Estimates, from a fitted model

Columns: ML-estimated bandgap [eV]; ML-estimated bulk modulus [GPa]
GdCeS3: 1.3 80
Ga0.83Mn0.17N: 2.9 190
La5As2Cl3O9: 4.3 77
Fe2Ba2LiN3: 0.66 65
Cs2SnI5.32Br0.68: 1.3 11
RbBi3Se4.75O0.25: 0.49 33
CuCr1.58Sc0.42O4: 1.7 170
Cd0.3Zn0.5O0.7Se0.5: 2.3 70